# A fitted model's guesses (not first-principles results)

ML-r2SCAN+rVV10 gives Al(001) on LaAlO3(10−14) (rhombohedral perovskite structure) (remark: this method failed a lab check) a work of separation of 1.25 J/m².
ML-HSE06 + spin-orbit coupling gives In0.75Ga0.25As/In0.0625Al0.9375As on GaAs0.25Sb0.75(001) (remark: this method failed a lab check) an electron barrier from the first layer into the second of 0.83 eV.
ML-r2SCAN with HSE06 band edges gives As-site S in ZnAs2 (space group P2_1/c) (remark: further charges may be stable) a transition level above valence band (0/-1) of 0.64 eV.
ML-r2SCAN with HSE06 band edges gives 3C-SiC(110) with an YSe overlayer (remark: this method failed a lab check) an electron barrier of 0.87 eV.
ML-r2SCAN+rVV10 gives RbTaO3(0001) (space group R-3) an ionization potential of 3.78 eV.
ML-r2SCAN+rVV10 predicts that BaZnSe2 (space group I-42d) (temperature: 300) has a mean lattice thermal conductivity with one isotope of each element at 300 K by the Boltzmann equation in r2SCAN of 0.78 W/(m K).
ML-r2SCAN+rVV10 predicts that the rutile-structured SiO2(100)–Li(110) interface (remark: this method failed a lab check) has a work of separation of 0.61 J/m².
ML-DFT (r2SCAN) predicts that ZnGa2Se2S2(010) (space group P-1) has a surface energy of 0.42 J/m².
ML-DFT (r2SCAN) gives AuSn on GaAs(001) an interface energy of 0.70 J/m².
ML-DFT (r2SCAN) predicts that KGe3Si2 (space group C2/m) has a plasma frequency of 2.36 eV.
ML-r2SCAN+rVV10 with HSE06 band edges gives the YF3(010)–In(101) interface an electron barrier of 3.39 eV.
ML-r2SCAN with HSE06's shift gives amorphous YAlSiOx (Y:Al:Si = 52:38:10) (remark: a learned potential made the glass; this method failed a lab check) a predicted Tauc gap of 5.77 eV.
ML-HSE06 + spin-orbit coupling gives the Ge/In0.75Al0.25P heterojunction (substrate: InP(001)) (remark: this method failed a lab check) an electron barrier from the first layer into the second of 0.50 eV.
ML-DFT (r2SCAN) gives Be3Ir on amorphous HfSiO4 with 4.5 O/nm² between them (remark: a learned potential made the glass) a unrelaxed work of separation of 2.73 J/m².
ML-r2SCAN+rVV10 gives Pm-3m MgAu(110) on R-3m CuCrO2(1-102) (remark: this method failed a lab check) a work of separation of 1.40 J/m².
ML-DFT (r2SCAN) gives Rh3Be2As (space group P-3m1) a bulk modulus of 217 GPa.